{"compound": "WSe2 monolayer supported on Ti (10-10)", "method": "ML-r2SCAN+rVV10", "unrelaxed work of separation [J/m²]": 1.9}
{"compound": "GeS monolayer supported on Pd (111)", "method": "ML-r2SCAN+rVV10", "unrelaxed work of separation [J/m²]": 2.3}
{"compound": "MoS2 monolayer supported on Ru (0001)", "method": "ML-r2SCAN+rVV10", "unrelaxed work of separation [J/m²]": 1.7}
{"compound": "BiOI monolayer supported on TiS2", "method": "ML-r2SCAN+rVV10", "unrelaxed work of separation [J/m²]": 0.2}
{"compound": "Sb2Te3 monolayer supported on Ag (100)", "method": "ML-r2SCAN+rVV10", "unrelaxed work of separation [J/m²]": 0.9}
{"compound": "WSSe monolayer (S side down) supported on Au (100)", "method": "ML-r2SCAN+rVV10", "unrelaxed work of separation [J/m²]": 0.7}
{"compound": "MoS2 monolayer supported on Ta (110)", "method": "ML-r2SCAN+rVV10", "unrelaxed work of separation [J/m²]": 2.4}
{"compound": "GaSe monolayer supported on RhTe2", "method": "ML-r2SCAN+rVV10", "unrelaxed work of separation [J/m²]": 0.3}
{"compound": "monolayer PdSe2 on Pt(100)", "method": "ML-r2SCAN+rVV10", "unrelaxed work of separation [J/m²]": 2.3}
{"compound": "HfSe2 monolayer supported on Mg (0001)", "method": "ML-r2SCAN+rVV10", "unrelaxed work of separation [J/m²]": 0.6}
{"compound": "MoTe2 monolayer supported on Zr (10-10)", "method": "ML-r2SCAN+rVV10", "unrelaxed work of separation [J/m²]": 1.8}
{"compound": "WSi2N4 monolayer supported on Pd (100)", "method": "ML-r2SCAN+rVV10", "unrelaxed work of separation [J/m²]": 0.7}